Within ML-r2SCAN, tetragonal SnZnMn [I4/mmm, No. 139] is found to have a universal anisotropy index of 0.3.